Machine-learning estimates, not calculations

Task: estimate the ML-r2SCAN+rVV10 result for cubic PbS(100) deposited on rutile-type CoF2(100).
Answer: work of interfacial separation 0.38 J m⁻²

Task: estimate the ML-r2SCAN+rVV10 result for hexagonal Hf3Al3C5(0001) deposited on rhombohedral B13C2(01-12).
Answer: work of interfacial separation 3.45 J m⁻²

Q: What does ML-r2SCAN+rVV10 give for orthorhombic Ge2ON2(110) deposited on cubic MgAl2O4(111)?
A: The work of interfacial separation is 2.75 J m⁻².

Q: What does ML-r2SCAN+rVV10 give for tetragonal TaMoN(001) deposited on tetragonal Ti5Si4(101)?
A: The work of interfacial separation is 2.36 J m⁻².

Task: estimate the ML-r2SCAN+rVV10 result for hexagonal Ta2GaC(0001) deposited on trigonal Ti6O(10-10).
Answer: work of interfacial separation 4.36 J m⁻²

Q: What does ML-r2SCAN+rVV10 give for cubic FeNi3(111) deposited on cubic SrHg(111)?
A: The work of interfacial separation is 2.23 J m⁻².

Q: What does ML-r2SCAN+rVV10 give for trigonal Ag2F(10-10) deposited on pyrite-type PdAs2(110)?
A: The work of interfacial separation is 1.2 J m⁻².

Q: What does ML-r2SCAN+rVV10 give for delafossite PtCoO2(0001) deposited on wurtzite-derived Mg2PN3(100) (remark: this method failed a lab check: work of separation)?
A: The work of interfacial separation is 2.84 J m⁻².

Q: What does ML-r2SCAN+rVV10 give for Fm-3m Al(110) on P63/m Nb3S4(11-20)?
A: The work of interfacial separation is 1.16 J m⁻².

Task: estimate the ML-r2SCAN+rVV10 result for inverse perovskite Ti3InN(100) deposited on hexagonal V2AlC(10-10).
Answer: work of interfacial separation 2.7 J m⁻²

Task: estimate the ML-r2SCAN+rVV10 result for the W(110)/NbSi2(0001) interface (remark: this method has passed no lab check, and failed one on pairs that react).
Answer: work of separation (WoS) 4.94 J m⁻²

Task: estimate the ML-r2SCAN+rVV10 result for orthorhombic K2PtS2(001) deposited on tetragonal Ba4As2O(001).
Answer: work of interfacial separation 0.66 J m⁻²

Task: estimate the ML-r2SCAN+rVV10 result for the Cu3Au(111)/TiAl-terminated Ti3AlC(001) interface (remark: this method has passed no lab check, and failed one on pairs that react).
Answer: work of separation (WoS) 2.98 J m⁻²

Q: What does ML-r2SCAN+rVV10 give for inverse perovskite Ti3InN(100) deposited on B2 TbZn(110)?
A: The work of interfacial separation is 2.79 J m⁻².

Task: estimate the ML-r2SCAN+rVV10 result for cubic TiW(100) [bcc (100)] deposited on cubic TiRu(110).
Answer: work of interfacial separation 4.35 J m⁻²

Q: What does ML-r2SCAN+rVV10 give for cubic PrB6(111) deposited on 3C-Ag(100)?
A: The work of interfacial separation is 1.51 J m⁻².